# Approximate values from a learned model

At the ML-r2SCAN+rVV10 with HSE06 band edges level, a Ca_i center in olivine-type Ca2SiSe4 (remark: further charges may be stable) shows a (0/+) defect level above the top of the valence band of 2.7 eV. At the ML-DD-RSH-CAM level, C vacancy in LuAl3C3 in P63/mmc (remark: further charges may be stable) shows a (0/+) defect level above the top of the valence band of 0.7 eV. According to ML-r2SCAN with HSE06 band edges, a V_Cd center in Cd7P10 in Fdd2, No. 43 (remark: further charges may be stable) has a (0/+) defect level above the top of the valence band of 0.3 eV. At the ML-DFT-HSE06 level, a F_O center in Bi2TiO5 in Pnma, No. 62 (remark: further charges may be stable) shows a (0/+) defect level above the top of the valence band of 3.1 eV. According to ML-r2SCAN with HSE06 band edges, a V_In center in silver indium diphosphate in P21/c, No. 14 (remark: further charges may be stable) has a (0/+) defect level above the top of the valence band of 0.5 eV. At the ML-r2SCAN with HSE06 band edges level, a F_O center in La3SbO3 in C2/m, No. 12 (remark: further charges may be stable) shows a (0/+) defect level above the top of the valence band of 0.6 eV. At the ML-DFT-HSE06 level, a F_O center in huntite (CaMg3(CO3)4) (remark: further charges may be stable) shows a (0/+) defect level above the top of the valence band of 4.0 eV. According to ML-r2SCAN with HSE06 band edges, a Cr_Zr center in ordered PbZr0.25Ti0.75O3 in I4mm, No. 107 (remark: further charges may be stable) has a (0/+) defect level above the top of the valence band of 0.9 eV. At the ML-DFT-HSE06 level, a V_O center in BaBi2O4 in C2/m, No. 12 (remark: further charges may be stable) shows a (0/+) defect level above the top of the valence band of 2.4 eV. According to ML-r2SCAN with HSE06 band edges, a Ba_i center in CaSc2TiO6 in R3, No. 146 (remark: further charges may be stable) has a (0/+) defect level above the top of the valence band of 4.2 eV. At the ML-r2SCAN+rVV10 with HSE06 band edges level, Br on Te's site in InSiTe3 in P-31m (remark: further charges may be stable) shows a (0/+) defect level above the top of the valence band of 1.0 eV. At the ML-r2SCAN with HSE06 band edges level, a Si_Al center in AlSi4As in Pmn21, No. 31 (remark: further charges may be stable) shows a (0/+) defect level above the top of the valence band of 1.2 eV.